ML-r²SCAN+rVV10 predicts that Mg7In4O (C2/m) has a Ranganathan–Ostoja-Starzewski anisotropy index of 1.77. ML-r2SCAN meta-GGA gives triclinic Co2Y3Zn7 (P-1) a Ranganathan–Ostoja-Starzewski anisotropy index of 0.68. ML-r2SCAN meta-GGA gives monoclinic Cr3Hf4 (Cm) a Ranganathan–Ostoja-Starzewski anisotropy index of 0.235. ML-r2SCAN meta-GGA predicts that triclinic Ag2CuO8W2 (P-1) has a Ranganathan–Ostoja-Starzewski anisotropy index of 2.46. ML-r²SCAN+rVV10 predicts that orthorhombic Br11CsNb4 (Pmma) has a Ranganathan–Ostoja-Starzewski anisotropy index of 1.19. ML-r2SCAN meta-GGA gives hexagonal Al2CrHf6 (P-62m) a Ranganathan–Ostoja-Starzewski anisotropy index of 0.31. ML-r2SCAN meta-GGA gives MnW2Cr (P4/mmm) a Ranganathan–Ostoja-Starzewski anisotropy index of 0.212. ML-r2SCAN meta-GGA predicts that tetragonal FeGe2MnRh4 (P4/mmm) has a Ranganathan–Ostoja-Starzewski anisotropy index of 0.41. ML-r2SCAN meta-GGA gives orthorhombic O5PuU (Pna21) a Ranganathan–Ostoja-Starzewski anisotropy index of 1.70. ML-r2SCAN meta-GGA predicts that triclinic Cu5Sc4Ti (P-1) has a Ranganathan–Ostoja-Starzewski anisotropy index of 0.35. ML-r2SCAN meta-GGA gives monoclinic In5La2Rh2 (P2/m) a Ranganathan–Ostoja-Starzewski anisotropy index of 0.66. ML-r²SCAN+rVV10 gives cubic As2Ca4Se (Fd-3m) a Ranganathan–Ostoja-Starzewski anisotropy index of 2.23.